# A fitted model's guesses (not simulated directly)

Within ML-r²SCAN, a neutral Y vacancy in YCu<sub>2</sub> in Imma, #74 (Y-rich) is found to have a formation energy of 2.81 eV.
Within ML-r²SCAN, a neutral Ca vacancy in CaLaRuSn in Pnma, #62 (Ca-rich) is found to have a formation energy of 1.81 eV.
A neutral N vacancy in B<sub>3</sub>Ta<sub>2</sub>N<sub>4</sub> in C2/m, #12 (N-rich) was studied in ML-r²SCAN, where its formation energy equals 3.04 eV.
A neutral Np vacancy in K2NpO2Cl4 in C2/m (Np-rich) was studied in ML-r²SCAN, where its formation energy equals 12.78 eV.
A neutral O vacancy in BiGaAsO6 in P-31c (O-rich) was studied in ML-r²SCAN, where its formation energy equals 1.12 eV.
Within ML-r²SCAN, a neutral Nb vacancy in NbCu4In5 in P4/mmm (Nb-rich) is found to have a formation energy of 0.32 eV.
A neutral Cu vacancy in Ba2Cu2Al in C2/c (Cu-rich) was studied in ML-r²SCAN, where its formation energy equals 0.41 eV.
A neutral O vacancy in Mg2CaMoO6 in P21/c (O-rich) was studied in ML-r²SCAN, where its formation energy equals 4.48 eV.
Within ML-r²SCAN, a neutral Sn vacancy in Sr5Sn3 in P63/mcm (Sn-rich) is found to have a formation energy of 1.84 eV.
A neutral S vacancy in Cd<sub>3</sub>SeS<sub>2</sub> in Cmc2<sub>1</sub>, #36 (S-rich) was studied in ML-r2SCANh, where its formation energy equals 3.04 eV.
Within ML-r2SCAN+rVV10, a neutral S vacancy in Hg<sub>4</sub>As<sub>2</sub>Se<sub>5</sub>S<sub>2</sub> in R-3, #148 (S-rich) is found to have a formation energy of 1.32 eV.
A neutral Zn monovacancy in NiDy5Zn2 in Pmmm, #47 (Zn-rich regime) was studied in ML-r²SCAN, where its formation energy equals 1.40 eV.